Machine-learning estimates for real and hypothetical materials:

When the (012) surface of Na3Zn3Si2SnSb3 in P212121 (from the bulk band edges) is calculated with ML-DFT-HSE06, the valence band maximum below the vacuum level is 4.1 eV.
We ran ML-DFT-HSE06 on the (102) face of ZnAg2SiTe4 in I-42m, no. 121 (from the bulk band edges) and found that its valence band maximum below the vacuum level is 5.4 eV.
We ran ML-DFT-r2SCAN on the (100) face of CaCl2F8 in I422, no. 97 (from the bulk band edges) and found that its valence band maximum below the vacuum level is 8.7 eV.
We ran ML-DFT-HSE06 on the (001) face of RuRbBrF3 in P-1, no. 2 (from the bulk band edges) and found that its valence band maximum below the vacuum level is 5.9 eV.
We ran ML-DFT-r2SCAN on the (02-21) face of CuErOS in R-3m, no. 166 (from the bulk band edges) (remark: 4f levels left out) and found that its valence band maximum below the vacuum level is 4.4 eV.
We ran ML-DFT-HSE06 on the (10-10) face of magnesium telluride in P6_3mc, no. 186 (from the bulk band edges) and found that its valence band maximum below the vacuum level is 6.5 eV.
When the (110) face of Hg6GeS8 in P-42m, no. 111 (from the bulk band edges) is calculated with ML-r2SCAN+rVV10, the valence band maximum below the vacuum level is 6.0 eV.
We ran ML-r2SCAN+U on the (02-21) face of PaFeNi2O6 in R3, no. 146 (from the bulk band edges) and found that its valence band maximum below the vacuum level is 6.2 eV.